Surrogate-model predictions for known or invented materials (not calculations)

We ran ML-r2SCAN meta-GGA on an isolated Mo solute atom in body-centered cubic W and found that its heat of solution from its element is -0.11 eV.

We ran ML-r2SCAN+U+rVV10 and HSE06 on V3KCs2F18 (No. 68) and found that its static dielectric constant is 5.77.